Values estimated by a neural network for real and hypothetical materials

Crystal, Theory, Remark, Electron barrier from the first layer into the second [eV]
"K0.5Ag0.5NbO3/KNbO3, (001) orientation, at the in-plane lattice constant of La0.5Y0.5ScO3", an ML model of a dielectric-dependent hybrid with spin–orbit coupling, this method failed a lab check, -0.05
KTaO3/BaZr0.75Ti0.25O3 on SrTiO3(001), an ML model of a dielectric-dependent hybrid with spin–orbit coupling, this method failed a lab check, 0.58
"β-AlIn0.5Ga0.5O3/β-Al0.75Ga1.25O3, (010) orientation, at the in-plane lattice constant of β-Al1.5In0.5O3", an ML model of a dielectric-dependent hybrid with spin–orbit coupling, this method failed a lab check, 0.77
β-AlIn0.5Ga0.5O3/β-Al1.25In0.5Ga0.25O3 on β-Ga2O3(010), an ML model of a dielectric-dependent hybrid with spin–orbit coupling, this method failed a lab check, 0.38